# Estimates from a network trained on simulations for possibly hypothetical materials

Crystal & Space group & Theory & Energy of the lowest non-ferromagnetic order relative to the ferromagnetic state [meV per magnetic atom] \\
\hline
SbFe$_{2}$O$_{6}$ & P$\bar{3}$1m & ML-HSE06 & -17 \\